| Crystal | Space group | System | Functional | Remark | Result |
|---|---|---|---|---|---|
| CdTe/Al0.125In0.875Sb heterojunction, strained to Hg0.375Mg0.625Te (001) | - | - | ML-HSE06+SOC | this method failed a lab check | hole barrier from the first layer into the second -0.65 eV |
| K2NaHf2Co3PtO12 | P-1 | - | ML-r2SCAN | - | electron effective mass 8.1 m_e |
| CaY2O4 | Cmcm | Ca vacancy | ML-HSE06 | further charges may be stable | transition level above valence band (+1/0) 0.91 eV |
| melt-quenched amorphous W–Al–O (22.9 at.% W, 3.4 at.% Al and 73.7 at.% O) | - | - | ML-r2SCAN with HSE06's shift | a learned potential made the glass; this method failed a lab check | estimated Tauc gap 4.05 eV |
| BaSrMnS3 | Pnma | - | ML-r2SCAN+rVV10 | without LO-TO splitting | highest zone-center phonon 329 cm-1 |
| CsZr4Ta2N9 | P-6c2 | - | ML-r2SCAN | - | bulk modulus 75 GPa |
| Ca4Ga7CuAg8 | P4/nmm | - | ML-r2SCAN | - | plasma frequency 5.45 eV |
| ZrGe4BPt2 | R3m | (0001) slab | ML-RPBE | - | adsorption energy of S by RPBE -0.28 eV |
| UGe2Br | R-3m | - | ML-r2SCAN | - | shear modulus 20.1 GPa |
| Cs7KTl4Mn4Br12Cl12 | Cm | - | ML-r2SCAN+rVV10 | - | formation energy -1.61 eV/atom |
| Ba2Mg3Zn6 | Cmmm | - | ML-r2SCAN | - | plasma frequency 3.86 eV |
| Zr2GaC | P63/mmc | (10-11) surface | an ML model of the study of adsorption in HSE06 (starting from r2SCAN's structures) | - | adsorption energy of H2O by HSE06 -1.17 eV |